Within ML-r2SCAN meta-GGA, H-terminated diamond(001) covered by IrGe is found to have a specific interfacial energy of 1.58 J/m².

Within ML-r2SCAN meta-GGA, ZnO(0001) covered by FeSn is found to have a specific interfacial energy of 1.20 J/m².

Within ML-r2SCAN meta-GGA, PdSi on c-BN(001) is found to have a specific interfacial energy of 3.87 J/m².

Within ML-r2SCAN meta-GGA, V3Sn on Si(110) is found to have a specific interfacial energy of 0.26 J/m².

In2AsP(110) covered by LaIr2 was studied in ML-r2SCAN meta-GGA, where its specific interfacial energy equals 0.06 J/m².

Ni2Si on InGaP2(110) was studied in ML-r2SCAN meta-GGA, where its specific interfacial energy equals 1.26 J/m².

Within ML-r2SCAN meta-GGA, Sc3CoC4 on BeTe(001) is found to have a specific interfacial energy of -0.06 J/m².

ZnO(000-1) covered by NiSi2 was studied in ML-r2SCAN meta-GGA, where its specific interfacial energy equals -1.37 J/m².

Within ML-r2SCAN meta-GGA, β-Ga2O3(100) covered by NbRh is found to have a specific interfacial energy of -0.21 J/m².

BAs(110) covered by Zr6FeAl2 was studied in ML-r2SCAN meta-GGA, where its specific interfacial energy equals -0.17 J/m².

α-Ga2O3(0001) covered by W was studied in ML-r2SCAN meta-GGA, where its specific interfacial energy equals 0.80 J/m².

ZnS(001) covered by Sc3RuC4 was studied in ML-r2SCAN meta-GGA, where its specific interfacial energy equals -0.90 J/m².

BeTe(001) covered by VN was studied in ML-r2SCAN meta-GGA, where its specific interfacial energy equals 0.55 J/m².

β-Ga2O3(001) covered by TaAl3 was studied in ML-r2SCAN meta-GGA, where its specific interfacial energy equals -2.06 J/m².

AlGaN2(10-10) covered by La2Ni3 was studied in ML-r2SCAN meta-GGA, where its specific interfacial energy equals 0.08 J/m².

Ta3B4 on diamond(001) was studied in ML-r2SCAN meta-GGA, where its specific interfacial energy equals 4.46 J/m².